Machine-learning estimates, not calculations

Q: What does surrogate r2SCAN+rVV10 give for cubic BaZrO3(100) covered by pyrite-type PdAs2(110) (remark: this method failed a lab check: work of separation)?
A: The work of separation is 0.74 J/m².